Machine-learning estimates, not calculations

{"compound": "α-quartz SiO2", "system": "nearest-neighbour configuration of Sc substituting for Si and a single Sc atom replacing Si", "method": "surrogate HSE06", "binding energy for all-neutral constituents [eV]": 0.97}
{"compound": "monoclinic ZrO2", "system": "complex of a silicon atom occupying a zirconium site and tungsten at a zirconium site", "method": "ML-estimated HSE06", "binding energy (Fermi level at mid-gap) [eV]": 0.68}
{"compound": "alpha-Al2O3", "system": "first-neighbour pair formed by Ge at a site normally held by Al and P substituting for Al", "method": "ML-predicted HSE06", "binding energy (positive if they attract) (Ge_Al(+1) + P_Al(0) → Ge_Al–P_Al(+1)) [eV]": 0.52}
{"compound": "bixbyite In2O3", "system": "Mo_In-H_i complex", "method": "ML-HSE06", "binding energy (positive if they attract) (Mo_In(+1) + H_i(+1) → Mo_In–H_i(+2)) [eV]": -0.3}
{"compound": "silicon", "system": "Se substituting for Si with one Ag atom in place of a host Si atom as its nearest neighbour", "method": "ML-predicted HSE06", "binding energy in the neutral charge state [eV]": 2.24}
{"compound": "baddeleyite-type HfO2", "system": "Fe occupying one Hf site and a single W atom replacing Hf side by side", "method": "ML-estimated HSE06", "energy gain upon Fe_Hf(-1) + W_Hf(+1) → Fe_Hf–W_Hf(0) [eV]": 0.54}
{"compound": "Si2N2O", "space_group": "Cmc21", "system": "In_Si-S_O complex", "method": "ML-HSE06", "binding energy for In_Si(0) + S_O(0) → In_Si–S_O(0) [eV]": 1.57}
{"compound": "zinc-blende SiC", "system": "Be_Si-N_i complex", "method": "ML-HSE06", "binding energy (attraction positive) for Be_Si(-1) + N_i(0) → Be_Si–N_i(-1) [eV]": 2.39}
{"compound": "wurtzite AlN", "space_group": "P63mc", "system": "Ge substituting for Al with Cr at an interstitial site as its nearest neighbour", "method": "ML-HSE06", "complex binding energy, Ge_Al(+1) + Cr_i(+1) → Ge_Al–Cr_i(+2) [eV]": -0.51}
{"compound": "rhombohedral LaAlO3", "space_group": "R-3c", "system": "Mg on La's site next to interstitial vanadium (V, which isn't a vacancy)", "method": "ML-estimated hybrid DFT (HSE06)", "association energy for Mg_La⁻¹ + vanadium_i⁺³ ⇌ (Mg_La-vanadium_i)⁺² (positive = bound) [eV]": 1.72}
{"compound": "β-Si3N4", "system": "B_Si-Te_N complex", "method": "estimated HSE06", "binding energy with the Fermi level at mid-gap [eV]": 1.9}
{"compound": "zinc-blende ZnS", "system": "extra, interstitial C atom beside a Zn_S substitution", "method": "ML-predicted HSE06", "neutral complex dissociation energy [eV]": 2.52}
{"compound": "hexagonal La2O3", "system": "P on O's site next to interstitial C", "method": "ML-HSE06", "binding energy of the complex formed via P_O(+1) + C_i(+4) → P_O–C_i(+5) [eV]": 0.63}
{"compound": "monoclinic Ga2O3", "system": "Al on Ga's site next to Na on Ga's site", "method": "ML-HSE06", "Fermi-level-dependent binding energy at the host's own trapped hole's level [eV]": 0.15}
{"compound": "wurtzite GaN", "system": "Mn_Ga-Fe_i pair", "method": "ML-predicted HSE06", "energy released by the reaction Mn_Ga(0) + Fe_i(+1) → Mn_Ga–Fe_i(+1) [eV]": 1.01}
{"compound": "zinc-blende GaAs", "system": "Ge on Ga's site next to Zn on Ga's site", "method": "estimated HSE06", "binding energy (Fermi level at mid-gap) [eV]": 0.29}
{"compound": "α-SnO", "space_group": "P4/nmm", "system": "La on Sn's site next to interstitial Li", "method": "estimated HSE06", "binding energy of the 0 complex [eV]": 0.44}
{"compound": "zinc blende SiGe", "system": "vanadium-on-Si substitution neighboring a Sb-on-Si substitution, an ordered alloy", "method": "ML-predicted hybrid DFT (HSE06)", "association energy (positive = bound) for Sb_Si^+ + vanadium_Si^0 → (Sb_Si-vanadium_Si)^+ [eV]": 0.08}
{"compound": "rock-salt MgO", "system": "complex of interstitial Cu and interstitial Mg", "method": "surrogate HSE06", "binding energy of the pair in charge state +3 [eV]": -0.51}
{"compound": "rutile (TiO2)", "system": "As on O's site next to Cl on O's site", "method": "ML-estimated HSE06", "complex binding energy for total charge +6 [eV]": 0.1}
{"compound": "rutile GeO2", "system": "nearest-neighbor pair of a Cl_i interstitial and substitutional Hf on the Ge sublattice", "method": "ML-predicted HSE06", "binding energy (positive if they attract) (Hf_Ge(0) + Cl_i(-1) → Hf_Ge–Cl_i(-1)) [eV]": 0.63}
{"compound": "zinc-blende InP", "space_group": "F-43m", "system": "Mg on In's site next to interstitial O", "method": "ML-estimated HSE06", "binding energy for E_F pinned at the valence band's top [eV]": 0.32}
{"compound": "germanium", "system": "Se replacing a Ge atom next to Sn in place of one Ge atom", "method": "ML-HSE06", "binding energy in the neutral charge state [eV]": 0.19}
{"compound": "zircon (ZrSiO4)", "system": "substitutional P on the O site adjacent to S occupying one O site", "method": "estimated HSE06", "binding energy for P_O(+3) + S_O(0) → P_O–S_O(+3) [eV]": 1.55}
{"compound": "rutile SnO2", "system": "manganese substituting for tin next to a vacant oxygen site", "method": "ML-estimated HSE06", "binding energy when E_F lies at the valence band's top [eV]": -0.86}
{"compound": "C", "space_group": "Fd-3m", "system": "complex of interstitial Cl and As occupying one C site at nearest-neighbour separation", "method": "ML-estimated HSE06", "binding energy of the neutral pair [eV]": 2.28}
{"compound": "h-BN", "space_group": "P63/mmc", "system": "substitutional W on the B sublattice beside Cl substituting for N", "method": "estimated HSE06", "binding energy (positive if they attract) (Cl_N(+2) + W_B(+2) → Cl_N–W_B(+4)) [eV]": -1.94}
{"compound": "wurtzite BeO", "system": "Fe on Be's site next to Si on Be's site", "method": "ML-predicted HSE06", "binding energy for all-neutral constituents [eV]": 0.94}
{"compound": "HfZrO4", "space_group": "Pc", "system": "complex of substitutional Ta on the Hf sublattice and a K interstitial, an ordered alloy", "method": "ML-estimated HSE06", "binding energy (positive if they attract) (Ta_Hf(0) + K_i(+1) → Ta_Hf–K_i(+1)) [eV]": 0.21}
{"compound": "zinc-blende ZnSe", "system": "F-on-Se substitution and the Ga-on-Zn substitution side by side", "method": "estimated HSE06", "binding energy of the +2 complex [eV]": -0.25}